- Sr3Rh4Si4 in I-43m: ML-r2SCAN hydrostatic bulk modulus 113 GPa
- Pd6Ba2Si in R-3m, #166: ML-r2SCAN hydrostatic bulk modulus 92 GPa
- TaHoF8 in Cccm, #66: ML-r²SCAN+U hydrostatic bulk modulus 75 GPa
- Co4Sc4Si3GeC2 in R-3m, #166: ML-r2SCAN hydrostatic bulk modulus 154 GPa
- Ga2Cr2Te in R-3m, #166: ML-r2SCAN hydrostatic bulk modulus 56 GPa
- ZnAuBa in Immm, #71: ML-r2SCAN hydrostatic bulk modulus 40 GPa
- Co2ZrSn in P4/mmm: ML-r2SCAN hydrostatic bulk modulus 141 GPa
- AuIn5Nb3MgY6 in Pmm2, #25: ML-r2SCAN hydrostatic bulk modulus 75 GPa
- CuPdLaGe2 in I-4m2, #119: ML-r2SCAN hydrostatic bulk modulus 108 GPa
- Pd2Cu2GaMn3 in P-6m2, #187: ML-r2SCAN hydrostatic bulk modulus 130 GPa
- V2PtO5 in Cmcm, #63: ML-r²SCAN+U hydrostatic bulk modulus 166 GPa
- Sn3Mg4Ba2P in P-4m2, #115: ML-r2SCAN hydrostatic bulk modulus 42 GPa
- Rh2HfY in P4/mmm, #123: ML-r2SCAN hydrostatic bulk modulus 143 GPa
- F2AlGaTe2Se2 in C2, #5: ML-r²SCAN+rVV10 hydrostatic bulk modulus 28 GPa
- Ni7Mn5O12 in P3m1: ML-r²SCAN+U hydrostatic bulk modulus 182 GPa
- SnRh2Y3 in P4/mmm, #123: ML-r2SCAN hydrostatic bulk modulus 89 GPa